{"formula": "Ca3In2B4Se12", "sg": "P1", "xc": "ML-DFT-r2SCAN", "vibrational free energy F_vib at T = 600 K [meV atom⁻¹]": -148}
{"formula": "MgPtSn2", "sg": "No. 65", "xc": "ML-DFT-r2SCAN", "Poisson's coefficient ν": 0.36}
{"formula": "MgRu2Zn2", "sg": "No. 129", "xc": "ML-DFT-r2SCAN", "elastic anisotropy (universal index)": 1.9}
{"formula": "Sr3Mg6VCr2O12", "sg": "No. 9", "xc": "ML-r2SCAN+U and HSE06", "below-gap reflectance": 0.11}
{"formula": "ordered Hg0.25Zn0.75S", "sg": "No. 31", "case": "native sulfur interstitial (S_i)", "xc": "ML-r2SCAN+rVV10 with HSE06 band edges", "remark": "further charges may be stable", "donor ionization energy (+/0) [eV]": 1.8}
{"formula": "CaGe4Ga2Sn", "sg": "No. 123", "xc": "ML-DFT-PBEsol", "DOS at the Fermi level [per eV per atom]": 0.28}
{"formula": "Li14Zn10SbRu", "sg": "Pnma", "xc": "ML-DFT-r2SCAN", "isochoric specific heat capacity (298 K) [J/(g K)]": 0.59}
{"formula": "KIrF6", "sg": "No. 148", "xc": "ML-DFT-r2SCAN", "Young's modulus E [GPa]": 27}